Estimated by a model fitted to DFT

{"formula": "rhombohedral LaAlO3", "case": "nearest-neighbor pair of an extra, interstitial K atom and Hf replacing a La atom", "xc": "estimated HSE06", "pair binding energy (Hf_La(+1) + K_i(+1) → Hf_La–K_i(+2)) [eV]": 0.16}